According to ML-r²SCAN+rVV10, As4S3 [Pnma] has an elastic constant C66 of 4.1 GPa.
According to ML-r²SCAN, orthorhombic CaZn2O3 [Cmc21] has an elastic constant C66 of 26.2 GPa.